Learned estimates of DFT results for real and hypothetical materials

crystal, functional, remark, ideal work of separation (W_sep) [J m⁻²]
Fm-3m Au(111) on P-31c Ti6O(0001), ML-r²SCAN+rVV10, this method failed a lab check, 4.25
TiAlN₂(001) (P4/mmm) [rock salt (100)]/TaB₂(10-11) (P6/mmm), ML-r²SCAN+rVV10, this method failed a lab check, 2.50
"ScSi(111) (Cmcm)/Cu₃VS₄(100) (P-43m), coincidence cell 2", ML-r²SCAN+rVV10, this method failed a lab check, 1.15
"PdF₄(100) (Fdd2)/Te₂SeO₇(010) (Pmn2₁), coincidence cell 2", ML-r²SCAN+rVV10, this method failed a lab check, 0.41
SrSn₂As₂(0001) (R-3m)/Ti₂AlC(0001) (P6₃/mmc), ML-r²SCAN+rVV10, this method failed a lab check, 2.13
"Fd-3m ZrW2(111) on I-42d AgInS2(103), fit 3", ML-r²SCAN+rVV10, this method failed a lab check, 3.65
ZrSi₂(010) (Cmcm)/Ca₄As₂O(001) (I4/mmm), ML-r²SCAN+rVV10, this method failed a lab check, 1.29
PaAs₂(001) (P4/nmm)/CaO₂(001) (I4/mmm), ML-r²SCAN+rVV10, this method failed a lab check, 2.92
BaS(100) (Fm-3m)/Nb₂Se₉(001) (P-1), ML-r²SCAN+rVV10, this method failed a lab check, 0.37
"Pnma Ca3SiO(001) on Fd-3m Sn(110), fit 2", ML-r²SCAN+rVV10, this method failed a lab check, 1.53
I-43d Bi4Si3O12(110) on F-43m ZnS(110), ML-r²SCAN+rVV10, this method failed a lab check, 0.57
F-43m BeTe(110) on Cc BiScO3(010), ML-r²SCAN+rVV10, this method failed a lab check, 1.36